Surrogate-model predictions for known or invented materials (not simulated directly).

We ran ML-HSE on Cs2Pd3 [C2/m] and found that its estimated band gap Eg is 0.03 eV. When the ZnS1−xTex (x = 0.875)–In0.125Al0.5625Ga0.3125As0.5Sb0.5 heterointerface, strained to In0.3125Ga0.6875Sb (001) is calculated with ML-HSE06 + spin-orbit coupling (remark: this method failed a lab check), the valence band offset of ZnS0.125Te0.875 with respect to In0.125Al0.5625Ga0.3125As0.5Sb0.5 is -0.32 eV. When Ca2GeRh2 [C2/c] is calculated with ML-r²SCAN, the modulus of rigidity (G) is 32.9 GPa. When a neutral In vacancy in Ca4La2In4O13 [P3121] (In-rich) is calculated with ML-r²SCAN, the E_form is 6.83 eV. When CaO(001) with a Ca(001) overlayer is calculated with ML-r²SCAN+rVV10 with HSE06 band edges, the n-type Schottky barrier height is 1.14 eV. When the HfSiS–single-layer GaSe interface is calculated with ML-r²SCAN+rVV10 with HSE06 band edges (remark: this method failed a lab check), the n-type Schottky barrier height is 1.40 eV. We ran ML-r²SCAN with HSE06 band edges on Y vacancy in YFeO2Se [P21/m] (in the growth that favours it most) (remark: further charges may be stable) and found that its defect formation energy at mid-gap is 2.98 eV. When BaClPZn [P4/nmm] (300 K) is calculated with ML-r²SCAN, the isotopically pure lattice thermal conductivity is 3.06 W/(m K). We ran ML-r²SCAN on CGeO7Y2 [P-1] and found that its optical permittivity ε_opt is 3.46. We ran ML-r²SCAN on jeremejevite Al6B5F3O15 (remark: without LO-TO splitting) and found that its highest Γ-point phonon frequency is 1411 cm-1. When Er2Pt/AlGaAs2(110) is calculated with ML-r²SCAN with HSE06 band edges (remark: this method failed a lab check; 4f levels left out), the n-type Schottky barrier height is 0.68 eV. When Ba2Ca2PSSb [I4mm] is calculated with ML-GW (G0W0@r²SCAN), the estimated band gap Eg is 1.52 eV. We ran ML-HSE06 + spin-orbit coupling on the GaAs1−xSbx (x = 0.125)–Al0.4375Ga0.5625As0.8125P0.1875 heterointerface, strained to GaSb (001) (remark: this method failed a lab check) and found that its conduction band offset of Al0.4375Ga0.5625As0.8125P0.1875 with respect to GaAs0.875Sb0.125 is 0.46 eV. We ran ML-r²SCAN+rVV10 on a (101)-oriented surface of Au2Bi8Fe3Pt3 [P2/m] and found that its workfunction is 4.31 eV. When the Fd-3m LiGa(100)/Pm-3m BaZrO3(100) contact, coincidence cell 2 is calculated with ML-r²SCAN+rVV10 with HSE06 band edges (remark: this method failed a lab check), the n-type Schottky barrier height is 0.71 eV. When Sm on c-BN(001) is calculated with ML-r²SCAN, the energy per unit interface area is 1.49 J m⁻². We ran ML-r²SCAN on In2O6PtZn [R3] and found that its static dielectric constant ε0 is 13.5. We ran ML-r²SCAN, quasi-harmonic to first order on Cr4Mn2Ga3C3 [C2/c] and found that its mean linear thermal expansion coefficient at 300 K from r2SCAN is 10.6 ppm/K. We ran ML-r²SCAN+rVV10 with HSE06 band edges on MgAl2O4(001) with a Ta(110) overlayer and found that its n-type Schottky barrier height is 2.70 eV. We ran ML-r²SCAN on a neutral missing zirconium atom (v_{Zr}) in PdZn6Zr2 [P-3m1] (Zr-rich conditions) and found that its E_form is 2.68 eV. When amorphous Si90Mg5Al5 oxide is calculated with an ML model of a learned potential, the mass density is 2.22 g/cm^3. We ran ML-r²SCAN with HSE06 band edges on platinum substituting for silicon (Pt_{Si}) in Ba2N8Si5 [Pmn21] (remark: further charges may be stable) and found that its (0/-) charge transition level above the VBM is 2.10 eV. When CaLa2Mg9 [R-3m] is calculated with ML-r²SCAN, the plasma frequency ωp is 3.14 eV. We ran ML-r²SCAN+rVV10 on amorphous GeO2–HfO2 (83 mol% GeO2, 17 mol% HfO2) (remark: a learned potential made the glass) and found that its mass density is 4.53 g/cm^3. When a (21-31)-oriented surface of Co3ScSi2 [P6/mmm] is calculated with ML-RPBE, the DFT-RPBE OH adsorption energy is -1.08 eV. We ran ML-r²SCAN on amorphous (Bi2O3)0.326(TeO2)0.45(Nb2O5)0.225 (remark: a learned potential made the glass) and found that its ε(0) is 27.4. When bilayer AuAgCl4 is calculated with ML-r²SCAN+rVV10 (remark: this method failed a lab check), the energy per unit area required to separate the layers is 0.233 J m⁻². When O on N's site in WN2 [Fd-3m] is calculated with ML-DD-RSH-CAM (remark: further charges may be stable), the (+/0) charge transition level above the VBM is 1.82 eV. We ran ML-r²SCAN and r²SCAN+rVV10 on Se4SiSr2 [Pc] and found that its optical permittivity ε_opt is 5.18. When Cs2Ca2P6O18·2H2O [P21/c] is calculated with ML-r²SCAN, the heat of formation is -2.39 eV/atom. When amorphous Zr68Co14P18 (at.%) is calculated with ML-r²SCAN (remark: a learned potential made the glass), the formation energy relative to the pure elements is -0.54 eV/atom. We ran ML-r²SCAN with HSE06 band edges on antimony substituting for oxygen (Sb_{O}) in O2Ti [Pbcn] (defect formation energy minimized over growth conditions) (remark: further charges may be stable) and found that its defect formation energy at mid-gap is 1.61 eV.